Estimates for ideal, clean interfaces

YbIn (111)/TiGa3 (101) interface
functional: ML-estimated r2SCAN+rVV10
work of interfacial separation: 2.26 J/m^2

CrN (100)/KO (010) interface
functional: ML-estimated r2SCAN+rVV10
work of interfacial separation: 0.6 J/m^2

ZrTe3 (10-1)/SiC2N4 (110) interface
functional: ML-estimated r2SCAN+rVV10
remark: this method failed a lab check: work of separation
work of interfacial separation: 0.31 J/m^2

Cu (100)/SrCaGe (101) interface
functional: ML-estimated r2SCAN+rVV10
remark: this method failed a lab check: work of separation
work of interfacial separation: 1.84 J/m^2